# Estimates from a network trained on simulations for real and hypothetical materials (not calculations)

Formula & Space group & Method & Predicted band-gap energy [eV] \\
\hline
Ir5HfSc4 & P4/mmm & ML-HSE06 hybrid DFT & 0.00 \\
Ba2CaOsO6 & I4/m & ML-HSE06 hybrid DFT & 0.84 \\
W8AlCu4Bi3O32 & P-1 & ML-HSE06 hybrid DFT & 2.30 \\
Se3H6B2O & Pnma & ML-HSE06 hybrid DFT & 3.87 \\